Compound; Space group; System; Method; Remark; Result
monoclinic Ba2ZnSi2; C2/m, no. 12; -; ML-r2SCAN; -; density ρ 4.58 g cm⁻³
Sr2HfGa8SnO18; Cmmm; -; ML-DD-r²SCANH with spin-orbit coupling; -; excess of the smallest direct bandgap over the fundamental bandgap at the DD-r2SCANH level 0.006 eV
Cr2Nb3C12; P21212; -; ML-r2SCAN; -; cohesive energy (E_coh) 6.87 eV/atom
tetragonal VPt5Al2; I4/mmm, no. 139; -; ML-r2SCAN; -; Young's modulus (Y) 260 GPa
Cd(0001)–tetragonal zirconia-structured ZrO2(001) interface; -; -; ML-r²SCAN+rVV10; this method failed a lab check; contact angle (CA) 87 deg
NaVO2F2; P21; Si on V's site, in the growth that favours it most; ML-r²SCAN with HSE06 band edges; further charges may be stable; formation energy (charge 0, Fermi level at VBM) 2.67 eV
cubic RbAsCl6; F-43m, no. 216; -; ML-r²SCAN+rVV10 shifted to the HSE06 gap; -; Abbe number V_d 13.6
orthorhombic Mg5In6Ga; Immm, no. 71; -; ML-r2SCAN; -; optical reflectivity R at 633 nm 85.2 %